# Properties predicted by machine learning

When a Ce-on-Cd substitution in Ag1 Cd2 Ga1 S4 [I-42m, #121] (growth conditions giving the lowest defect formation energy) is calculated with ML-r2SCAN with HSE06 band edges (remark: further charges may be stable), the formation energy with the Fermi level at midgap is 1.35 eV.
We ran ML-DFT (r2SCAN) on Bi1 O3 Sb1 [R-3, #148] and found that its estimated bandgap energy is 2.70 eV.